# Predictions of a model fitted to DFT for possibly hypothetical materials (not simulated directly)

Calculations on InRh$_{2}$S in P6$_{3}$/mmc with ML-HSE06 yield a predicted band gap of 0.00 eV.